Estimated by a model fitted to DFT

NbPd<sub>3</sub>(001) (I4/mmm) deposited on tetrairon nitride (111) (Pm-3m) / ML-estimated r²SCAN+rVV10 / interface separation energy: 4.6 J m⁻²
zirconium disilicide (001) (Cmcm) deposited on hafnium ditelluride (0001) (P-3m1) / ML-estimated r²SCAN+rVV10 / interface separation energy: 0.6 J m⁻²
aluminum(001)–olivine-structured beryllium aluminate (100) interface / ML-estimated r²SCAN+rVV10 (remark: this method failed a lab check: a work of adhesion's change between two substrates) / work of interfacial separation per unit area: 1.6 J m⁻²
Ca(111) on C(110) (diamond structure) / ML-estimated r²SCAN+rVV10 (remark: this method failed its lab check) / work of interfacial separation per unit area: 3.1 J m⁻²
ruthenium dioxide (100) (P4<sub>2</sub>/mnm) deposited on PaAs<sub>2</sub>(001) (P4/nmm) / ML-estimated r²SCAN+rVV10 / interface separation energy: 3 J m⁻²
MgPd(110) (Pm-3m) deposited on YAg(110) (Pm-3m) / ML-estimated r²SCAN+rVV10 / interface separation energy: 2.3 J m⁻²
hafnium germanate (112) (I4<sub>1</sub>/a) deposited on manganese telluride (10-10) (P6<sub>3</sub>/mmc) / ML-estimated r²SCAN+rVV10 / interface separation energy: 0.5 J m⁻²
B<sub>13</sub>C<sub>2</sub>(01-12) (R-3m) deposited on VIr<sub>3</sub>(100) (Pm-3m) / ML-estimated r²SCAN+rVV10 / interface separation energy: 5.9 J m⁻²
strontium(001)–Sr-terminated cubic perovskite-structured strontium molybdate(IV) (001) interface / ML-estimated r²SCAN+rVV10 (remark: this method has passed no lab check, and failed one on pairs that react) / work of interfacial separation per unit area: 0.7 J m⁻²
magnesium(0001) (P6<sub>3</sub>/mmc) deposited on alumina(0001) (R-3c) / ML-estimated r²SCAN+rVV10 (remark: this method failed a lab check: work of separation) / interface separation energy: 1.2 J m⁻²
pentatungsten trisilicide (101) (I4/mcm) deposited on disilicon dinitride oxide (110) (Cmc2<sub>1</sub>) / ML-estimated r²SCAN+rVV10 (remark: this method failed a lab check: work of separation) / interface separation energy: 2.7 J m⁻²
molybdenum monocarbide (10-10) (P-6m2) deposited on Gd<sub>3</sub>BiO<sub>3</sub>(100) (C2/m) / ML-estimated r²SCAN+rVV10 (remark: this method failed a lab check: work of separation) / interface separation energy: 2.5 J m⁻²
Pm-3m CuAu3(111) on Fm-3m Rh(110) / ML-estimated r²SCAN+rVV10 / interface separation energy: 3.4 J m⁻²
erbium(10-10) (P6<sub>3</sub>/mmc) deposited on SrAg<sub>5</sub>(10-10) (P6/mmm) / ML-estimated r²SCAN+rVV10 / interface separation energy: 2.4 J m⁻²
Fm-3m LiI(111) on P212121 Ag2SiO3(001) / ML-estimated r²SCAN+rVV10 / interface separation energy: 1 J m⁻²
Pm-3n Nb3Te(110) on P21/c Pd7Se2(001) / ML-estimated r²SCAN+rVV10 / interface separation energy: 4.8 J m⁻²